Task: estimate the ML-r2SCAN+rVV10 result for InSI in bilayer form (remark: this method failed a lab check).
Answer: work of adhesion (Wad) 0.208 J/m²

Task: estimate the ML-r2SCAN result for Sc2Fe3Ir in P4mm.
Answer: plasma energy 3.25 eV

Q: What does ML-r2SCAN give for tetragonal Ta3Nb10Ga6Si14 in I4/m?
A: The formation energy is -0.52 eV/atom.

Q: What does ML-r2SCAN with HSE06 band edges give for the Li(Zn) defect in tetragonal Zn2GeSiN4 in I-4 (remark: further charges may be stable)?
A: The (0/-) level relative to the valence band maximum is 0.68 eV.

Task: estimate the ML-r2SCAN+rVV10 with HSE06 band edges result for Ir(111) on ZnWO4(010) (wolframite structure).
Answer: electron injection barrier 0.87 eV

Task: estimate the ML-r2SCAN+U result for rhombohedral Ca3Al2O6 in R3c.
Answer: estimated E_gap 4.51 eV

Task: estimate the ML-r2SCAN+rVV10 with HSE06 band edges result for CdAs2 (100) contacted by Fe (100) (remark: this method failed a lab check).
Answer: electron injection barrier 0.15 eV

Q: What does ML-r2SCAN+rVV10 give for trigonal Nb7V7Ag6O38 in P3 (300 K)?
A: The isotopically pure lattice thermal conductivity is 1.21 W m-1 K-1.